# Approximate values from a learned model for materials that may not exist (not calculations)

CoEuO3 perovskite, (100) face
functional: ML-r²SCAN+U
filled surface-state level above Ev: 0.209 eV

Mn2Sr3O5 (No. 71), (130) face
functional: ML-r²SCAN+U
filled surface-state level above Ev: 0.205 eV

SrSi2O5 (No. 15), (110) face
functional: ML-r²SCAN
filled surface-state level above Ev: 1.11 eV

SrSi2Se4O (No. 2), (100) face
functional: ML-r²SCAN
filled surface-state level above Ev: 0.239 eV

NdNiB3O7 (P21), (101) surface
functional: ML-r²SCAN+U
filled surface-state level above Ev: 0.303 eV

YbLaO3 perovskite, (100) face
functional: ML-r²SCAN+rVV10
filled surface-state level above Ev: 0.122 eV

Rh3Sc2Y3Na2O13 (No. 2), (010) face
functional: ML-r²SCAN
filled surface-state level above Ev: 0.227 eV

Ba2C (No. 225), (110) face
functional: ML-r²SCAN
filled surface-state level above Ev: 0.156 eV

Sn4Bi2O11 (No. 15), (20-1) face
functional: ML-r²SCAN
filled surface-state level above Ev: 0.391 eV

BaSr4Ti5O15 (P4/mmm), (100) surface
functional: ML-r²SCAN
filled surface-state level above Ev: 0.169 eV

Y2TeO6 (No. 19), (010) face
functional: ML-r²SCAN
filled surface-state level above Ev: 0.59 eV

YAsSe3 (No. 11), (012) face
functional: ML-r²SCAN+rVV10
filled surface-state level above Ev: 0.132 eV

SrDyY2V3O12 (P-1), (01-1) surface
functional: ML-r²SCAN+U
filled surface-state level above Ev: 0.242 eV

Ti4H4BrCsN2O3 (No. 14), (111) face
functional: ML-r²SCAN+rVV10
filled surface-state level above Ev: 0.229 eV

MoLu6O12 (No. 148), (10-10) face
functional: ML-r²SCAN
filled surface-state level above Ev: 0.353 eV

PtSrO3 (No. 186), (11-20) face
functional: ML-r²SCAN
filled surface-state level above Ev: 0.56 eV

CaCd2O3 (R-3m), (10-14) surface
functional: ML-r²SCAN
filled surface-state level above Ev: 0.219 eV

TiBa2O4 (No. 139), (110) face
functional: ML-r²SCAN+U
filled surface-state level above Ev: 0.262 eV

GeAs2S4 (No. 62), (100) face
functional: ML-r²SCAN
filled surface-state level above Ev: 0.160 eV

IrIn2BiO8 (No. 65), (010) face
functional: ML-r²SCAN
filled surface-state level above Ev: 0.180 eV

Mg3SiO5 (No. 140), (101) face
functional: ML-r²SCAN
filled surface-state level above Ev: 0.59 eV

Zn5Si2Sn3P10 (No. 107), (110) face
functional: ML-r²SCAN
filled surface-state level above Ev: 0.202 eV

CrZnBaF7 (No. 13), (001) face
functional: ML-r²SCAN+U
filled surface-state level above Ev: 0.280 eV

PdBa5O4Br6 (No. 15), (001) face
functional: ML-r²SCAN+rVV10
filled surface-state level above Ev: 0.182 eV